ML-r2SCAN+rVV10 predicts that monoclinic C4H4BaO6 [P21/c, No. 14] has a hole mass of 7 m0.
ML-r2SCANh gives orthorhombic SrTi2CuO6 [Amm2, No. 38] (remark: without LO-TO splitting) an ω_max(Γ) of 814 cm^-1.
ML-HSE06 hybrid DFT gives EuBiMo2O9 [Pnma] an estimated E_gap of 3.1 eV.
ML-r2SCAN meta-GGA predicts that N and C on each other's sites in Ni2W(CN)8 [I4/mcm] (charge: 0) has an energy required to interchange two atoms on nearby lattice sites of 1.5 eV.
ML-r2SCAN+rVV10 gives Mg2CdZn2S5 [I-4m2] a hole mass of 1.2 m0.
ML-r2SCAN meta-GGA gives cubic Ho4AsS3 [Pm-3m, No. 221] a formation energy of -2.2 eV atom⁻¹.
ML-r2SCAN+rVV10 with HSE06 band edges gives a tellurium-on-arsenic antisite defect (TeAs) in orthorhombic BeZnGa2As2Te2 [P2221, No. 17] (under the most favorable growth conditions for the defect) (remark: further charges may be stable) a formation energy for E_F in the middle of the band gap of 0.8 eV.
ML-r2SCAN with HSE06 band edges gives Nb on Zr's site in BaZrN2 [P4/nmm] (in the growth that favours it most) (remark: further charges may be stable) a formation energy for E_F in the middle of the band gap of -0.3 eV.
ML-r2SCAN meta-GGA predicts that La3Sn on amorphous Al2O3 (remark: a learned potential made the glass; this method failed a lab check) has a metal gate effective work function of 3.4 eV.
ML-r2SCAN meta-GGA predicts that ZrMn4NbV4Si4 [Pnnm] has an unscreened plasma frequency of 1.9 eV.
ML-r2SCAN+rVV10 predicts that Na2Ga2Se3Po [C2] has a hole mass of 0.6 m0.
ML-r2SCAN+rVV10 with HSE06 band edges gives F-43m CdS (100)/R-3m Bi2Te2Se (0001) a band offset VBM(film) − VBM(substrate) of -0.2 eV.